Na2Mo2O7 in P-1, (1-11) surface, from the bulk band edges | ML-HSE06 hybrid DFT | ionization potential: 8.42 eV
LiRhS2 in P-3m1, (10-12) surface, from the bulk band edges | ML-r²SCAN+rVV10 | ionization potential: 5.23 eV